Properties predicted by machine learning for possibly hypothetical materials (not simulated directly).

We ran ML-r²SCAN+rVV10 with HSE06 band edges on Te substituting for F (Te(F)) in C15H13F2NO4 (P-1) (in the growth limit that most favours this defect) (remark: further charges may be stable) and found that its formation energy with Fermi level in mid gap is 2.30 eV.